Properties predicted by machine learning.

- InBiP<sub>2</sub>Pb<sub>8</sub>O<sub>16</sub> [Fm-3m]: ML-r2SCAN+rVV10 G-modulus 38.4 GPa
- BaCoAs<sub>4</sub>O<sub>12</sub> [C2/c]: ML-r2SCAN+U G-modulus 30.5 GPa
- Tl (0001)–ZrSiO<sub>4</sub> (101) interface: ML-r2SCAN+rVV10 (remark: this method failed a lab check) work of separation W<sub>sep</sub> 0.70 J m-2
- Mg(BF<sub>4</sub>)<sub>2</sub>(021) [C2/m]: ML-r2SCAN+rVV10 surface formation energy 0.34 J m-2
- Cu<sub>2</sub>MgSiS<sub>4</sub> (110) (Pmn2<sub>1</sub>) covered by AuSn<sub>4</sub> (010) (Ccce): ML-r2SCAN+rVV10 (remark: this method failed a lab check) work of separation W<sub>sep</sub> 0.43 J m-2
- Ca4P6O19 [P-1], S on O's site: ML-r2SCAN with HSE06 band edges (remark: further charges may be stable) (+/0) charge transition level above the VBM 1.38 eV
- Pm-3m TiRu(110) on P-4m2 Si3Ge(210) [diamond structure (310)]: ML-r2SCAN+rVV10 with HSE06 band edges (remark: this method failed a lab check) n-SBH 0.42 eV
- orthorhombic Ca<sub>2</sub>Sn, Y-for-Ca substitution, under the most favorable growth conditions for the defect: ML-r2SCAN with HSE06 band edges (remark: further charges may be stable) E<sub>form</sub> (E<sub>F</sub> at midgap) 0.04 eV
- monoclinic WCoBa<sub>2</sub>O<sub>6</sub> [C2/m]: ML-r2SCAN+U (remark: without LO-TO splitting) ω<sub>max</sub>(Γ) 818 cm^-1
- HoTe (100) (Fm-3m)/BaSnO<sub>3</sub> (110) (Pm-3m) interface: ML-r2SCAN+rVV10 with HSE06 band edges (remark: this method failed a lab check; 4f levels left out) n-SBH -0.69 eV
- K<sub>2</sub>B<sub>2</sub>OSe<sub>4</sub> [Pbcn]: ML-HSE predicted bandgap energy 3.00 eV
- LaSiF<sub>7</sub> [P2<sub>1</sub>/c]: ML-HSE predicted bandgap energy 9.58 eV
- Cs<sub>14</sub>Al<sub>7</sub>FeB<sub>8</sub>Se<sub>31</sub> [C2]: ML-r2SCAN+rVV10 predicted bandgap energy 1.29 eV
- Ca<sub>2</sub>ZnCu<sub>2</sub>NiF<sub>12</sub> [Imm2]: ML-HSE ε<sub>∞</sub> 2.23
- CaPd5P [P4/mmm]: ML-r²SCAN electrical resistivity at 300 K 11.5 uOhm cm
- Ba<sub>4</sub>AuAsS<sub>3</sub> [P6<sub>3</sub>/mmc]: ML-HSE predicted bandgap energy 1.10 eV
- RbNdS<sub>2</sub> (0001) (R-3m) covered by LuPO<sub>4</sub> (100) (I4<sub>1</sub>/amd): ML-r2SCAN+rVV10 (remark: this method failed a lab check) work of separation W<sub>sep</sub> 0.17 J m-2
- amorphous strontium silicon scandium oxynitride (Sr<sub>0.53</sub>Si<sub>0.35</sub>Sc<sub>0.12</sub>O<sub>0.827</sub>N<sub>0.389</sub>): an ML model of a learned potential density 3.89 g/cm^3
- Cs<sub>2</sub>TeCl<sub>6</sub> (100) (Fm-3m) covered by KN<sub>3</sub> (001) (I4/mcm): ML-r2SCAN+rVV10 (remark: this method failed a lab check) work of separation W<sub>sep</sub> 0.15 J m-2
- Ca<sub>3</sub>In<sub>2</sub>O<sub>6</sub> [Pmc2<sub>1</sub>]: ML-DD-r2SCANH with spin-orbit coupling predicted bandgap energy 4.89 eV
- YGeO [R-3m]: ML-r²SCAN (remark: without LO-TO splitting) ω<sub>max</sub>(Γ) 448 cm^-1
- ThCo<sub>2</sub>Cu<sub>3</sub> [Cmmm]: ML-r2SCAN, quasi-harmonic to first order average linear CTE at 300 K (r2SCAN) 12.8 ppm/°C
- amorphous hafnium aluminum silicon oxynitride (Hf<sub>0.47</sub>Al<sub>0.36</sub>Si<sub>0.17</sub>O<sub>1.149</sub>N<sub>0.447</sub>): ML-r2SCAN+rVV10 (remark: a learned potential made the glass) density 6.62 g/cm^3
- Hf<sub>3</sub>CoGe<sub>3</sub> [C2/m]: ML-r²SCAN G-modulus 85 GPa
- HgCdTe<sub>2</sub> (001) (P-4m2) [zincblende (100)] on a LaCuO<sub>2</sub> (11-20) (R-3m) substrate: ML-r2SCAN+rVV10 with HSE06 band edges VBO (HgCdTe<sub>2</sub> − LaCuO<sub>2</sub>) 0.88 eV
- HfRh on Ga2AsSb(001): ML-r2SCAN with HSE06 band edges (remark: this method failed a lab check) n-SBH 0.03 eV
- BaCl<sub>2</sub> (100) (Pnma) on a ScPtSb (100) (F-43m) substrate: ML-r2SCAN+rVV10 with HSE06 band edges VBO (BaCl<sub>2</sub> − ScPtSb) -4.74 eV
- SrSnO<sub>3</sub> (010) (Pnma) on a C (111) (Fd-3m) substrate: ML-r2SCAN+rVV10 with HSE06 band edges VBO (SrSnO<sub>3</sub> − C) -1.11 eV
- CaTcSn<sub>2</sub>O<sub>7</sub> [Pbcn]: ML-r2SCAN+U+rVV10 bulk modulus K 167 GPa
- La<sub>5</sub>AuS<sub>4</sub> [C2/m]: ML-r²SCAN bulk modulus K 76 GPa
- Ir (111)–YAlO<sub>3</sub> (001) interface: ML-r2SCAN+rVV10 with HSE06 band edges n-SBH 3.99 eV
- β-Ga<sub>2</sub>O<sub>3</sub> (100) covered by Mg: ML-r2SCAN with HSE06 band edges (remark: this method failed a lab check) n-SBH -0.01 eV